Compound & Symmetry & Case & Method & Defect formation energy (no ionic relaxation) [eV] \\
\hline
Al2Sn2Zn & P-4c2, #116 & neutral Al vacancy, under aluminum-rich conditions & ML-r²SCAN & 0.82 \\